Bi₃CoDySi₃Te₁₃ [P3], temperature: 300; ML-DFT (r2SCAN); mean lattice thermal conductivity with one isotope of each element at 300 K by the Boltzmann equation in r2SCAN 0.74 W/(m K)
Ba₂CdP₂ [Cmc2₁], at a temperature of 300 K; ML-r2SCAN+rVV10; isotopically pure lattice thermal conductivity 1.95 W/(m K)
Ba₂MnO₆Ti [C2/m]; ML-r2SCAN+U; hole mass 2.81 m_e
O₁₂P₃SbSr₂ [C2/m]; ML-hybrid DFT (HSE06); formation energy -2.50 eV/atom